Machine-learning estimates, not calculations

Calculations on the boron–boron complex (B_{Hf}–B_{Hf}) in monoclinic HfO2 with surrogate HSE06 hybrid DFT yield an Eb (positive = bound) for neutral pair from neutral constituents of 1.57 eV.